## Ag (110) on a NiPt (110) (P4/mmm) substrate
ML-r²SCAN+rVV10 results
remark: this method failed a lab check
work per unit area to separate the interface into two free surfaces: 2.90 J/m2

## tetragonal YSi2 (001) on an ε-GaSe (0001) substrate
ML-r²SCAN+rVV10 results
remark: this method failed a lab check
work per unit area to separate the interface into two free surfaces: 0.29 J/m2

## P-3m1 Sc2C(0001) on Pm-3m Ca3BiN(110), fit 2
ML-r²SCAN+rVV10 results
remark: this method failed a lab check
work per unit area to separate the interface into two free surfaces: 0.84 J/m2

## AlB2-type YSi2 (10-10) on a CuAl2 (110) substrate
ML-r²SCAN+rVV10 results
remark: this method failed a lab check
work per unit area to separate the interface into two free surfaces: 2.03 J/m2

## Ca3SnO (110) on a Si (110) substrate
ML-r²SCAN+rVV10 results
remark: this method failed a lab check
work per unit area to separate the interface into two free surfaces: 1.57 J/m2

## ScPt3 (100) on a Nb3B2 (100) substrate
ML-r²SCAN+rVV10 results
remark: this method failed a lab check
work per unit area to separate the interface into two free surfaces: 4.89 J/m2

## RbHgF3 (100) on a HgCdTe2 (100) [zincblende (110)] substrate
ML-r²SCAN+rVV10 results
remark: this method failed a lab check
work per unit area to separate the interface into two free surfaces: 0.94 J/m2

## AuSn (10-10) on a NiMnSb (111) substrate
ML-r²SCAN+rVV10 results
remark: this method failed a lab check
work per unit area to separate the interface into two free surfaces: 2.28 J/m2

## R-3c Cr2O3(0001) on P2/c LuTaO4(010)
ML-r²SCAN+rVV10 results
remark: this method failed a lab check
work per unit area to separate the interface into two free surfaces: 1.38 J/m2

## F-43m BP(110) on I-42d MgSiAs2(110)
ML-r²SCAN+rVV10 results
remark: this method failed a lab check
work per unit area to separate the interface into two free surfaces: 1.44 J/m2

## GeSe (001) on a HfSiO4 (110) substrate
ML-r²SCAN+rVV10 results
remark: this method failed a lab check
work per unit area to separate the interface into two free surfaces: 0.34 J/m2

## CsCl (110) on a SrIn2P2 (0001) substrate
ML-r²SCAN+rVV10 results
remark: this method failed a lab check
work per unit area to separate the interface into two free surfaces: 0.40 J/m2